Neural-network predictions for materials that may not exist (not first-principles results).

an ML model of a learned potential gives non-crystalline silicon aluminum oxynitride (Si$_{0.78}$Al$_{0.22}$O$_{1.544}$N$_{0.231}$) a density ρ of 2.4 g/cc.

ML-r2SCAN+rVV10 with HSE06 band edges gives a BaGeO$_3$ (001) (P2$_1$2$_1$2$_1$)/AgAlO$_2$ (10$\bar{1}$0) (P6$_3$/mmc) heterostructure a barrier height for holes going from BaGeO$_3$ to AgAlO$_2$ of -1.3 eV.

ML-r²SCAN gives Y3NbO7 in Pnma an ε$_s$ of 32.

an ML model of a dielectric-dependent hybrid + spin-orbit coupling gives BiSc$_{0.75}$In$_{0.25}$O$_3$/PbSn$_{0.25}$Ti$_{0.75}$O$_3$, (001) orientation, at the in-plane lattice constant of Sr$_{0.5}$Pb$_{0.5}$SnO$_3$ (remark: this method failed a lab check) a barrier height for electrons going from BiSc$_{0.75}$In$_{0.25}$O$_3$ to PbSn$_{0.25}$Ti$_{0.75}$O$_3$ of -0.8 eV.